Estimates from a network trained on simulations for possibly hypothetical materials:

ML-r2SCAN+U and HSE06 gives ZnFeHf(AsO₄)₃ (R3c) a static dielectric constant κ of 11.